Compound; Theory; Remark; Predicted Tauc bandgap Eg [eV]
amorphous Sn19.4Si10.2Y4.4O65.9; ML-r2SCAN with HSE06's shift; "a learned potential made the glass; this method failed a lab check"; 3.4
amorphous Si20Al14.9Mg1.5O63.7; ML-r2SCAN with HSE06's shift; "a learned potential made the glass; this method failed a lab check"; 6.3
amorphous Si33La30P20Al17 oxide; ML-r2SCAN with HSE06's shift; "a learned potential made the glass; this method failed a lab check"; 6.6
amorphous Zr47Ta38Ti15 oxide; ML-r2SCAN with HSE06's shift; "a learned potential made the glass; this method failed a lab check"; 4.5